Crystal, Symmetry, Method, E_g^dir − E_g (DD-r2SCANH) [eV]
Bi₃TeO₄Cl₃, "P3m1, No. 156", ML-DD-r2SCANH with spin-orbit coupling, 0.13